{"formula": "Y2ZrBi3", "sg": "Cc", "xc": "ML-DFT (r2SCAN)", "predicted electronic band gap [eV]": 0.0}
{"formula": "Ta2NiPd", "sg": "Amm2, No. 38", "xc": "ML-DFT (r2SCAN)", "predicted electronic band gap [eV]": 0.0}
{"formula": "Sc4Pd3Si", "sg": "Im-3m, No. 229", "xc": "ML-DFT (r2SCAN)", "predicted electronic band gap [eV]": 0.0}
{"formula": "FrSnTe3", "sg": "Cc", "xc": "ML-r2SCAN+rVV10", "predicted electronic band gap [eV]": 1.0}
{"formula": "Cd3TaF11", "sg": "Cc", "xc": "ML-r2SCAN+rVV10", "predicted electronic band gap [eV]": 4.9}
{"formula": "Gd3NiO", "sg": "Pm-3m, No. 221", "xc": "ML-r2SCAN+rVV10", "predicted electronic band gap [eV]": 0.0}
{"formula": "Sc6Co4IrRu4Pt", "sg": "Pmmm, No. 47", "xc": "ML-DFT (r2SCAN)", "predicted electronic band gap [eV]": 0.0}
{"formula": "CuInO2 (copper indium oxide)", "sg": "R-3m, No. 166", "xc": "ML-r2SCAN+U", "predicted electronic band gap [eV]": 0.9}
{"formula": "Hf5CoRu4", "sg": "P4/mmm, No. 123", "xc": "ML-r2SCAN+D4", "predicted electronic band gap [eV]": 0.0}
{"formula": "V5Fe2Si", "sg": "Pm-3m, No. 221", "xc": "ML-DFT (r2SCAN)", "predicted electronic band gap [eV]": 0.0}
{"formula": "RbLaAlBiSe5", "sg": "Cm, No. 8", "xc": "ML-r2SCAN+rVV10", "predicted electronic band gap [eV]": 1.9}
{"formula": "Ba2Zn3IrSn4", "sg": "P-4m2", "xc": "ML-DFT (r2SCAN)", "predicted electronic band gap [eV]": 0.0}